A fitted model's guesses for real and hypothetical materials:

## V₃As₂O₉ [P4bm]
ML-DFT (r2SCAN) results
electronic contribution to the dielectric constant from r2SCAN: 4.40